Estimates for ideal, clean interfaces

hexagonal cobalt(0001) on niobium arsenide (001) by ML-r²SCAN+rVV10 => ideal work of separation 4.4 J m⁻²
molybdenum trioxide (100) on cadmium telluride (110) by ML-r²SCAN+rVV10 => ideal work of separation 0.2 J m⁻²
lead selenide (110) on calcium titanate (001) by ML-r²SCAN+rVV10 => ideal work of separation 0.5 J m⁻²
nickel(111) on TaRuSb(110) by ML-r²SCAN+rVV10 (remark: this method failed a lab check: work of separation) => ideal work of separation 3.9 J m⁻²
pentatitanium trisilicide (0001) on dysprosium(10-11) by ML-r²SCAN+rVV10 => ideal work of separation 2.8 J m⁻²
I4/mcm Mo5Si3(101) on I4/m Ti5Se4(100) by ML-r²SCAN+rVV10 => ideal work of separation 1.7 J m⁻²
gallium arsenide (100) on ceria(110) by ML-r²SCAN+rVV10 => ideal work of separation 1.4 J m⁻²
zirconium dodecaboride (110) on zinc metatitanate (10-14) by ML-r²SCAN+rVV10 (remark: this method failed a lab check: work of separation) => ideal work of separation 2.3 J m⁻²
thallium bromide (100) on thulium oxyiodide (001) by ML-r²SCAN+rVV10 => ideal work of separation 0.2 J m⁻²
P6/mmm YGa2(0001) on P63/mmc Sr(0001) by ML-r²SCAN+rVV10 => ideal work of separation 2.2 J m⁻²
Pt3Ge(112) on YPt2(110) by ML-r²SCAN+rVV10 => ideal work of separation 4.2 J m⁻²
thallium chloride (100) on lanthanum fluoride selenide (10-10) by ML-r²SCAN+rVV10 => ideal work of separation 0.3 J m⁻²
TbNiSb(110) on tetragonal zirconia(101) by ML-r²SCAN+rVV10 => ideal work of separation 1.4 J m⁻²
P-3m1 HfTe2(0001) on Pnma PdGe(111) by ML-r²SCAN+rVV10 => ideal work of separation 0.9 J m⁻²
I4/mcm W5Si3(100) on P4/nmm BaHI(001) by ML-r²SCAN+rVV10 (remark: this method failed a lab check: work of separation) => ideal work of separation 0.6 J m⁻²
NdPdBi(110) on germanium(110) by ML-r²SCAN+rVV10 => ideal work of separation 1.7 J m⁻²
Ru4Si3(001) on barium peroxide (001) by ML-r²SCAN+rVV10 (remark: this method failed a lab check: work of separation) => ideal work of separation 1.7 J m⁻²
C2/m CoGe(110) on I4/mcm W2B(001) by ML-r²SCAN+rVV10 => ideal work of separation 5.1 J m⁻²
Cu2HgGeS4(110) on copper zinc germanium sulfide (110) by ML-r²SCAN+rVV10 => ideal work of separation 1.7 J m⁻²
Pnma LaAsTe(001) on Pmn21 Cu3PSe4(010) by ML-r²SCAN+rVV10 => ideal work of separation 0.6 J m⁻²
indium bismuthide (001) on boron arsenide (110) by ML-r²SCAN+rVV10 (remark: this method failed a lab check: work of separation) => ideal work of separation 0.8 J m⁻²
aluminum antimonide (110) on RbYS2(10-14) by ML-r²SCAN+rVV10 => ideal work of separation 0.5 J m⁻²
Sr(001) on LiTaO3(11−20) (lithium niobate structure) by ML-r²SCAN+rVV10 (remark: this method failed a lab check: a work of adhesion's change between two substrates) => ideal work of separation 1.3 J m⁻²
TaIr3(111) on ZrMo2(111) by ML-r²SCAN+rVV10 => ideal work of separation 5.9 J m⁻²
B-terminated ditantalum boride (001) (CuAl2 type)/lead(111) interface by ML-r²SCAN+rVV10 (remark: this method has passed no lab check, and failed one on pairs that react) => ideal work of separation 1.8 J m⁻²
cobalt monoboride (110) on palladium diselenide (001) by ML-r²SCAN+rVV10 (remark: this method failed a lab check: work of separation) => ideal work of separation 1.6 J m⁻²
iron platinum (101) on Zr5Te6(10-11) by ML-r²SCAN+rVV10 => ideal work of separation 1.4 J m⁻²
Pm-3m SmRh(111) on Pnma Ca3SiO(110) by ML-r²SCAN+rVV10 (remark: this method failed a lab check: work of separation) => ideal work of separation 1.9 J m⁻²
nickel(II) sulfide (11-20) on Zr3O(10-11) by ML-r²SCAN+rVV10 => ideal work of separation 4 J m⁻²
magnesium(0001) on BiAlO3(11-20) by ML-r²SCAN+rVV10 (remark: this method failed a lab check: work of separation) => ideal work of separation 2.4 J m⁻²
Bi4Se3(0001) on GST124(0001) by ML-r²SCAN+rVV10 (remark: this method failed a lab check: work of separation) => ideal work of separation 0.4 J m⁻²
titanium digermanide (010) on osmium diphosphide (010) by ML-r²SCAN+rVV10 (remark: this method failed a lab check: work of separation) => ideal work of separation 2.4 J m⁻²